Provenance: each value below was estimated by a machine-learned model emulating the named method, and none was calculated or measured. Some random noise has been added.

Estimated HSE06 predicts the binding energy (drop in energy from two distant neutral defects to one neutral pair) for interstitial Ni and H substituting for O in adjacent positions in the monoclinic HfO2 lattice to be 3.0 eV.
If you need the binding energy for B substituting for Ge in the first coordination shell of substitutional B on the Si site in SiGe (F-43m) (remark: all defects neutral), estimated HSE06 gives -0.6 eV.
We consider the Mo(110)-on-ZrC(110) (rock salt structure) interface carrying 3.2e14 atoms/cm² of C (remark: this method has passed no lab check, and failed one on pairs that react), for which the estimated r2SCAN+rVV10 film-substrate work of separation (including relaxation, with the impurity remaining on the surface where it is more stable) is about 3.77 J/m2.
Estimated dopant segregation energy for one Co atom in an interstitial position at the plane of contact between Hf5Si3 and Ge(110) (remark: an idealized interface) (estimated r2SCAN): about -2.5 eV.
If you need the defect-pair binding energy (all species neutral, positive for attraction) for Ag occupying one N site paired with As occupying one O site at nearest-neighbour distance in Si2N2O, estimated HSE06 gives about 1.28 eV.
Within estimated r2SCAN, the segregation energy (energy change on moving the dopant from inside the semiconductor to its most stable interface site) for the Na_i defect at the interface of TiAl on Ge(111) (remark: an idealized interface) comes to about -0.6 eV.
For reference, the estimated r2SCAN+rVV10 separation energy per unit area (after relaxation, impurity kept on the side that minimizes the energy) for the Bi(0001)/ZrO2(001) (baddeleyite structure) interface after the addition of H impurities at 9.3e14 cm⁻² (remark: this method failed a lab check: a work of adhesion's change between two substrates) is 0.34 J/m².
The full dissociation energy (cost of separating the cluster into a vacancy and individual dopants, all neutral) for a complex of one vacancy and one Bi and three Se on adjoining lattice sites in germanium, according to estimated HSE06, is 7.85 eV.
In the estimated r2SCAN+rVV10 description of the interface between In(101) and Nb-ended aluminium diboride-type NbB2(0001) containing 9.3e14 Cl atoms per square centimetre (remark: this method has passed no lab check, and failed one on pairs that react), the relaxed adhesion energy (work per area to split the interface, minimized over which surface keeps the impurity) is 0.36 J/m².
The estimated r2SCAN+rVV10 prediction for the relaxed work of separation (cost per unit area of detaching the film, with the impurity on the more favourable face) of Sr-ended cubic perovskite-type SrVO3(001) covered first with 11.0 atoms of C per square nanometre and then with In(101) (remark: this method has passed no lab check, and failed one on pairs that react) is 0.7 J/m2.
We consider Rh(111) on YF3(010) (β-YF3 structure) with Al at 9.0 atoms per nm² between them (remark: not checked against measurements), for which the estimated r2SCAN relaxed interfacial work of separation is about 0.25 J/m2.
Density functional theory with estimated HSE06 puts the incremental interstitial binding energy for an interstitial Na atom trapped by a vacancy with one Te on neighbouring lattice sites in Si (Fd-3m) (remark: all defects neutral) at about 2.2 eV.
The entry for interstitial O at an interface site in the Ni2Si/Ge(111) stack (remark: an idealized interface) records the estimated r2SCAN dopant segregation energy as -0.5 eV.
Within estimated HSE06, the defect binding energy (pair and separate parts all uncharged, positive means bound) for the first-neighbour pair formed by Se occupying one O site and Cl at a site normally held by O in bixbyite Sc2O3 comes to 0.0 eV.
Applied to the first-neighbour pair formed by a single Cl atom replacing N and Be at a site normally held by Al in AlN (remark: all defects neutral), estimated HSE06 gives the binding energy as 6.31 eV.
This section concerns substitutional Bi on the Si site at the interface between amorphous La0.6Sc0.4O1.5 and SiGe(001) (remark: an idealized interface; a learned potential made the glass), whose segregation energy per dopant atom in estimated r2SCAN is -0.7 eV.
